{"compound": "amorphous (SiO2)0.643(Ga2O3)0.17(ZnO)0.187", "method": "ML-r2SCAN+rVV10", "remark": "a learned potential made the glass", "Young modulus [GPa]": 70}
{"compound": "amorphous (Al2O3)0.379(HfO2)0.372(SiO2)0.248", "method": "ML-r2SCAN+rVV10", "remark": "a learned potential made the glass", "Young modulus [GPa]": 133}
{"compound": "amorphous Si33As36Se31 (at.%)", "method": "ML-r2SCAN+rVV10", "remark": "a learned potential made the glass", "Young modulus [GPa]": 25.6}
{"compound": "amorphous Sb14Ga29Te57", "method": "ML-r2SCAN+rVV10", "remark": "a learned potential made the glass", "Young modulus [GPa]": 26.9}
{"compound": "amorphous Fe30Zr18Co13B39 (at.%)", "method": "ML-r2SCAN", "remark": "a learned potential made the glass; the modulus is about 15% above a fully relaxed glass's", "Young modulus [GPa]": 190}
{"compound": "amorphous Ta51Mo7B42 (at.%)", "method": "ML-r2SCAN", "remark": "a learned potential made the glass; the modulus is about 15% above a fully relaxed glass's", "Young modulus [GPa]": 272}
{"compound": "amorphous (In2O3)0.25(SnO2)0.425(HfO2)0.325", "method": "ML-r2SCAN+rVV10", "remark": "a learned potential made the glass", "Young modulus [GPa]": 123}
{"compound": "amorphous Cu64Pt21P15 (at.%)", "method": "ML-r2SCAN", "remark": "a learned potential made the glass; the modulus is about 15% above a fully relaxed glass's", "Young modulus [GPa]": 86}